At the ML-r2SCAN meta-GGA level, MgSbPO6 [P-31c] shows a largest phonon DOS gap of 37 cm⁻¹.
At the ML-r2SCAN+rVV10 level, NiInTeSe [Cc, No. 9] shows a largest phonon DOS gap of 15 cm⁻¹.
At the ML-r2SCAN+rVV10 level, SrYAlTe2Se [Cmcm, No. 63] shows a largest phonon DOS gap of 64 cm⁻¹.
According to ML-r2SCAN meta-GGA, Ag2BO2(OH) [Pnma] has a largest phonon DOS gap of 1434 cm⁻¹.
According to ML-r2SCAN+rVV10, K4NaLi3Hf4S12 [P-4m2] has a largest phonon DOS gap of 14 cm⁻¹.
At the ML-r2SCAN meta-GGA level, Sb (antimony) [Fd-3m, No. 227] shows a largest phonon DOS gap of 4 cm⁻¹.
According to ML-r2SCAN+U, Sr8U4FeSn3O24 [P-1, No. 2] has a largest phonon DOS gap of 39 cm⁻¹.
According to ML-r2SCAN meta-GGA, Tl3La2CeTe6 [R3, No. 146] has a largest phonon DOS gap of 6 cm⁻¹.